{"formula": "GaHf₄Mn₂SiTa₄", "sg": "P4/mcc", "xc": "ML-DFT-r2SCAN", "Poisson ratio": 0.268}